| Compound | Functional | Remark | Effective workfunction Φ_eff [eV] |
|---|---|---|---|
| largely disordered Sc3Re in contact with ZrO2 | ML-r²SCAN | a learned potential made the glass; this method failed a lab check | 3.5 |
| Au3Mg in contact with HfO2 | ML-r²SCAN | a learned potential made the glass; this method failed a lab check | 4.0 |
| BeZr in contact with SiO2 | ML-r²SCAN | a learned potential made the glass; this method failed a lab check | 3.6 |
| crystalline TiW on amorphous ZrO2 with 4.5 O/nm² between them | ML-r²SCAN | a learned potential made the glass; this method failed a lab check | 3.8 |
| crystalline W3TiN4 in contact with SiO2 | ML-r²SCAN | a learned potential made the glass; this method failed a lab check | 4.9 |
| Mg3Re in contact with Al2O3, with 2 O/nm² at the interface | ML-r²SCAN | a learned potential made the glass; this method failed a lab check | 3.3 |
| Rh3Al on amorphous ZrO2 | ML-r²SCAN | a learned potential made the glass; this method failed a lab check | 4.5 |
| crystalline Ti3HfC4 on amorphous ZrO2 with 2 O/nm² between them | ML-r²SCAN | a learned potential made the glass; this method failed a lab check | 3.5 |